- ScReO4 (Cmcm, no. 63): ML-r²SCAN interband ε2 (5 eV) 3.54
- PtCu2Bi (Pmmn, no. 59): ML-r²SCAN interband ε2 (5 eV) 7.72
- Hf6ZnGa2Cu3Bi (P-62m): ML-r²SCAN interband ε2 (5 eV) 10.1
- Si4SnNi (P4/mmm, no. 123): ML-r²SCAN interband ε2 (5 eV) 10.2
- Li6Pd2H7 (Fm-3m): ML-r²SCAN interband ε2 (5 eV) 2.28
- SrSc3Se4 (P63/mmc, no. 194): ML-r2SCAN+rVV10 interband ε2 (5 eV) 7.44
- Sr3TlN (P2/m, no. 10): ML-r²SCAN interband ε2 (5 eV) 3.87
- ZrPd2Ag5 (I4/mmm, no. 139): ML-r²SCAN interband ε2 (5 eV) 5.70
- TiPdCuSi (F-43m): ML-r²SCAN interband ε2 (5 eV) 11.4
- V6Mo5Ru (Immm, no. 71): ML-r²SCAN interband ε2 (5 eV) 14.5
- SrScPd (P4/nmm, no. 129): ML-r²SCAN interband ε2 (5 eV) 5.54
- SrPt2O4 (P42/mmc): ML-r²SCAN interband ε2 (5 eV) 3.28